Estimates, from a fitted model

Moreover, Mn₃RhSi has an ML-estimated Debye temperature of 360 K.
Moreover, Y₂PCoO₆ has an ML-estimated band gap of 2.5 eV.
Moreover, BaAgS₂ has an ML-estimated thermal expansion coefficient α of 12.9 ppm/K.
Moreover, Ge₀.₂₁Sn₀.₇₉S has an ML-estimated direct energy gap of 1.5 eV.
Moreover, Sr₃Te₄Se₂ has an ML-estimated effective mass of electrons of 0.376 m₀.
Moreover, Zr₁.₁₂Sb₀.₉Ir₀.₉₆₀₄Pt₀.₀₁₉₆ has an ML-estimated shear sound velocity of 2.45 km/s.
Moreover, LiCoC₄O₄ has an ML-estimated heat of formation of -0.80 eV/atom.
Moreover, Nb₁.₂₈Co₁.₇₂ has an ML-estimated Young's modulus of 233 GPa.